ordered Si1.5Sn0.5Zn (Cmmm) was studied in ML-r2SCAN, where its B/G equals 2.14. Cs3H9Y2 (P63/mmc) was studied in ML-r2SCAN shifted to the HSE06 gap, where its static refractive index n(0) equals 1.80. CuNiO2 (Cmcm) (at 300 K) was studied in ML-r2SCAN+U, where its median phonon scattering time for heat-carrying modes equals 20.1 ps. Within ML-r2SCAN+rVV10 shifted to the HSE06 gap, Rb2LiCuCl4 (Fddd) is found to have a static refractive index n(0) of 1.64. Within ML-r2SCAN+rVV10 and r2SCAN, Ba4SbPO (I4mm) is found to have an ω_LO,max of 322 cm^-1. Within ML-r2SCAN+U and HSE06, ordered Ba0.5Ca0.5F2 (Cmc21) is found to have a hydrostatic piezoelectric strain coefficient (magnitude) of 5.01 pC/N. CuGe9S15Se (P-6m2) was studied in ML-r2SCAN+rVV10, where its real part of the dielectric function at 633 nm equals 7.4. Within ML-r2SCAN, lithium molybdate (Li2MoO4) (C2/c) (300 K) is found to have a frequency ω at which the normalized cumulative κ_L reaches 50% of 63.2 cm^-1. Within ML-r2SCAN+U shifted to the HSE06 gap, FeO14P4PbV (P1) is found to have an ideal solar conversion efficiency of a 0.5 micron thick PV cell without phonon-assisted absorption of 3.5 %. The (11-20) face of ordered Mg0.5Cd0.5Te (R3m) (from the bulk band edges) was studied in ML-HSE06, where its electron affinity χ equals 3.75 eV. Interstitial H in Ga4GeO8 (C2/m) (in the growth that favours it most) was studied in ML-r2SCAN with HSE06 band edges (remark: further charges may be stable), where its formation energy in the -1 charge state with the Fermi level at the valence band maximum equals 5.88 eV. Within ML-r2SCAN+rVV10, In6Pu5S (C2/m) is found to have a mass per unit volume of 10.3 g cm⁻³. FeO12P4Sn (C2/c) was studied in ML-r2SCAN+U shifted to the HSE06 gap, where its predicted absorption edge offset above E_g equals 0.535 eV. Within ML-r2SCAN, AgHfPtSc (P4mm) is found to have a Young's modulus of elasticity of 108 GPa. Within ML-r2SCAN, AgF8Sr2Tl3 (P-3m1) is found to have a VB1–VB2 splitting of 0.006 eV. BrClLiRb (C2/c) was studied in ML-r2SCAN+rVV10 and r2SCAN, where its polaron binding energy E_pol (electron) equals 87 meV. Within ML-r2SCAN, Ni2PbTm6 (Immm) is found to have a B/G of 2.22. Within ML-r2SCAN, Ca5Cd3Mg2Se10 (P21/c) (300 K) is found to have a heat-capacity-weighted anharmonic linewidth (% of frequency) of 3.91. Gd17Mo3O36Ru (P1) was studied in ML-r2SCAN, where its magnetization equals 0.125 T. Within ML-r2SCAN+rVV10, Ag3Br6Cl2Re (C2/m) is found to have a transport spin polarization of 95 %. LiO4Ti (P21/c) was studied in ML-r2SCAN, where its predicted minimum direct band gap equals 1.98 eV. Within ML-r2SCAN and r2SCAN+rVV10, Na2YSb3Se6S (P21) is found to have a lattice contribution to the static dielectric constant of 24.5. AsSc3Se (P4/nmm) was studied in ML-r2SCAN, where its volume-specific absorption cross-section σ_abs/V of a small sphere in H₂O (400–700 nm) equals 18.0 μm²/μm³. Within ML-r2SCAN, ThCr2Si2-type Ir2Si2Y is found to have an elastic modulus c33 of 307 GPa.